Estimates, from a fitted model

Columns: ML-estimated static dielectric constant ε(0); ML-estimated melting point T_m [K]; ML-estimated bulk modulus K [GPa]; ML-estimated mean atomic volume [Å³]; ML-estimated highest optical phonon frequency [cm^-1]
EuNaTi₂O₆ is 85, 1873, 177, 11.5, 784
InHgSbSe₂ is 27.0, 788, 30.1, 28, 219
KMg0.93Zn0.07PO4 is 6.4, 1391, 55, 14.0, 1129
Sr5Nb0.37Ta3.63O15 is 34.3, 2004, 129, 13.4, 905
Y3Zr5Nb3O22 is 22.5, 2213, 161, 12.0, 816
Ag3AsO3 (R3c) is 13.8, 814, 45.5, 14.9, 673
TlRe2TeAs5 is 26.2, 1241, 67, 22, 305
MgHfTa₂O₈ is 22.0, 2113, 186, 11.5, 878